Predictions of a model fitted to DFT for real and hypothetical materials.

At the ML-r2SCAN+rVV10 level, an Y<sub>4</sub>As<sub>3</sub>S(011) slab (#6) shows a surface formation energy of 1.15 J/m².